Machine-learning estimates, not calculations

formula & functional & remark & work of separation [J/m²] \\
\hline
cubic SrMg(100) with a cubic LaPd3(100) overlayer & estimated r2SCAN+rVV10 & - & 3.19 \\
orthorhombic InBr(010) with a W(100) [Im-3m] overlayer & estimated r2SCAN+rVV10 & this method failed a lab check: work of separation & 1.56 \\
P4/nmm ZrSiSe(001) on P63/mmc Ru(10-10) & estimated r2SCAN+rVV10 & - & 1.91 \\
cubic GaSb(111)B with a TaN(11-20) [P-6m2] overlayer & estimated r2SCAN+rVV10 & this method failed a lab check: work of separation & 2.17 \\